Estimates, from a fitted model

# ML-estimated volume per atom V₀ [Å³]; ML-estimated modulus of compression [GPa]; ML-estimated heat conductivity [W/(m K)]
NaAsS2F6 | 16.81, 14.1, 0.95
C10Li9.94K0.06IOS | 13.66, 31.3, 2.43
CoAl4B1.9Ga0.1O10 | 8.62, 215, 6.7
EuLa2O4 (No. 62) | 16.58, 98, 1.93
LaY3FeCoS8 | 20.8, 75, 1.27
NaLa2Sb3O11 | 13.23, 135, 2.37
Mg0.77Mn0.23Cr2O4 | 10.41, 198, 7.7
CaCu2As2O8 | 12.68, 65, 2.94